Surrogate-model predictions

hexagonal Co(0001) on top of Tl(10-10)
functional: ML-r²SCAN+rVV10
work per unit area to separate the interface into two free surfaces: 1.99 J m⁻²

Hf3Si2(110) on top of Ba2ZnAs2(110)
functional: ML-r²SCAN+rVV10
remark: this method failed a lab check: work of separation
work per unit area to separate the interface into two free surfaces: 1.37 J m⁻²

Au(110) on top of Ni3P(100)
functional: ML-r²SCAN+rVV10
work per unit area to separate the interface into two free surfaces: 2.55 J m⁻²

ScSi(010) on top of CoGe(001)
functional: ML-r²SCAN+rVV10
work per unit area to separate the interface into two free surfaces: 3.76 J m⁻²